{"formula": "orthorhombic Ga2BaS2Se2", "sg": "Cccm", "case": "(0 0 1)-oriented surface", "xc": "ML-r2SCAN+rVV10", "γ_surf [J m-2]": 0.51}
{"formula": "Pnma ThS2(001) on Fddd SrN6(001)", "xc": "ML-r2SCAN+rVV10 with HSE06 band edges", "E_v(ThS2) - E_v(SrN6) [eV]": 1.96}